Machine-learning estimates, not calculations

{"compound": "crystalline InGaZnO4, with Ga and Zn ordered in rows", "system": "As on Zn's site next to B on Zn's site", "method": "estimated HSE06", "complex binding energy for total charge +2 [eV]": 0.07}